All values below are estimates from a machine-learned model of what the named method would give, not calculations or measurements. Some random noise has been added.

Note on the Nb(110)-on-Ta-terminated Ta<sub>2</sub>B(001) interface carrying B at an areal density of 1.5 nm^-2 (remark: not checked against measurements): interfacial work of separation (both surfaces relaxed, impurity retained by the one that binds it more strongly) with surrogate r²SCAN is 4.5 J/m^2.
The value we adopt for the surrogate r²SCAN work of separation after relaxation of TiSi-terminated Ti<sub>5</sub>Si<sub>3</sub>(0001) covered first with 3.5 F atoms per square nanometre and then with Sc(0001) (remark: not checked against measurements) is 1.98 J/m^2.
What does surrogate r2SCAN+rVV10 give for the work of separation of Si-terminated La<sub>2</sub>SiO<sub>5</sub>(010) covered first with an amount of S equivalent to 0.75 ML and then with Nb(110) (remark: this method failed a lab check: a work of adhesion's change between two substrates)? 0.5 J/m^2.
In surrogate r2SCAN+rVV10, the relaxed separation work (lower of the values for leaving the impurity on the film or on the substrate) associated with the Na(110)/corundum-structured Al<sub>2</sub>O<sub>3</sub>(0001) stack with H at 1.25 monolayer coverage between the layers (remark: this method failed a lab check: a work of adhesion's change between two substrates) is 1.7 J/m^2.
Going by surrogate r²SCAN, the relaxed work of adhesion for an overlayer of Pd(111) on MoC(10-10) with 1.2e15 atoms/cm² of N at the buried interface (remark: not checked against measurements) should be 0.7 J/m^2.
When Bi(0001) on β-gallia-structured Ga<sub>2</sub>O<sub>3</sub>(100) with P impurities at 1.0e15 cm⁻² trapped beneath the film (remark: not checked against measurements) is treated with surrogate r²SCAN, the work of separation (relaxed, with the impurity staying on whichever surface gives the lower energy) is 0.2 J/m^2.
Within the surrogate r2SCAN+rVV10 approximation, the film-substrate work of separation (including relaxation, with the impurity remaining on the surface where it is more stable) for the Ru(0001)/Zr-terminated CaZrO<sub>3</sub>(010) interface with O at a coverage of 0.40 ML (remark: this method failed a lab check: a work of adhesion's change between two substrates) takes the value 1.26 J/m^2.
